ML-r²SCAN+U and HSE06 predicts that Na3Zr(CO3)2Cl (Fd-3) has a high-frequency dielectric constant ε_∞ of 2.57.
ML-r²SCAN and HSE06 predicts that Ba4Ru6S19 (P-43m) has a high-frequency dielectric constant ε_∞ of 8.5.
ML-hybrid DFT (HSE06) predicts that AgTiIO6 (P312) has a high-frequency dielectric constant ε_∞ of 4.19.
ML-hybrid DFT (HSE06) gives Mg6ZrO8 (Fm-3m) a high-frequency dielectric constant ε_∞ of 3.10.
ML-hybrid DFT (HSE06) predicts that Rb3MgH5 (P-4m2) has a high-frequency dielectric constant ε_∞ of 2.71.
ML-hybrid DFT (HSE06) predicts that Mg2VWO6 (P2_1/c) has a high-frequency dielectric constant ε_∞ of 5.95.
ML-DFT (r2SCAN) gives Tb2Bi6I2O11 (P4/mmm) a high-frequency dielectric constant ε_∞ of 6.12.
ML-r²SCAN and r²SCAN+rVV10 gives C6H12CaN4O9S2 (P-1) a high-frequency dielectric constant ε_∞ of 2.59.
ML-DFT (r2SCAN) predicts that CuMg2BS4 (I-4) has an electronic dielectric permittivity ε_el (r2SCAN meta-GGA) of 5.34.
ML-DFT (r2SCAN) predicts that K4Al3AsP6 (Amm2) has an electronic dielectric permittivity ε_el (r2SCAN meta-GGA) of 5.88.
ML-DFT (r2SCAN) gives ZnGaIrO4 (Imma) an electronic dielectric permittivity ε_el (r2SCAN meta-GGA) of 5.28.
ML-r²SCAN and r²SCAN+rVV10 gives SrP (P2_12_12_1) a high-frequency dielectric constant ε_∞ of 7.95.